Machine-learning estimates, not calculations

{"compound": "2H-WS2", "space_group": "P63/mmc, No. 194", "system": "Cd–H defect pair (Cd(W)–H(i))", "method": "surrogate HSE06 hybrid DFT", "remark": "shallow levels aren't counted", "charge-state transition level (−/2−) referenced to the VBM [eV]": 1.23}
{"compound": "zinc-blende BAs", "system": "B-vacancy-assisted migration of B-site Y, 1+ charge state", "method": "ML-predicted r2SCAN meta-GGA", "migration barrier [eV]": 4}
{"compound": "rhombohedral LaAlO3", "space_group": "R-3c", "system": "Br on O's site next to Re on Al's site", "method": "estimated HSE06 hybrid DFT", "remark": "shallow levels aren't counted", "charge-state transition level (2+/+) referenced to the VBM [eV]": 3.86}
{"compound": "diamond (C)", "system": "Al–Ni defect pair (Al(C)–Ni(C))", "method": "ML-HSE06 hybrid DFT", "Eb (neutral defects, energy released on pairing) [eV]": 3.06}
{"compound": "cubic CaF2", "system": "Lu–Lu defect pair (Lu(Ca)–Lu(Ca))", "method": "ML-HSE06 hybrid DFT", "Eb ((Lu(Ca)-Lu(Ca))⁰ from Lu(Ca)⁰ + Lu(Ca)⁰, energy released on pairing) [eV]": 0.91}
{"compound": "beta-Si3N4", "space_group": "P63/m", "system": "Mg on Si's site next to Re on Si's site", "method": "ML-HSE06 hybrid DFT", "Eb ((Mg(Si)-Re(Si))⁻ from Mg(Si)²⁻ + Re(Si)⁺, energy released on pairing) [eV]": 1.44}
{"compound": "3C-SiC", "space_group": "F-43m", "system": "vacancy of C next to interstitial vanadium (V, which isn't a vacancy)", "method": "ML-predicted HSE06 hybrid DFT", "remark": "shallow levels aren't counted", "charge-state transition level (+/0) referenced to the VBM [eV]": 1.73}
{"compound": "HfSiO4", "space_group": "I41/amd", "system": "Te on O's site next to Zr on Si's site", "method": "ML-HSE06 hybrid DFT", "Eb (neutral defects, energy released on pairing) [eV]": 0.54}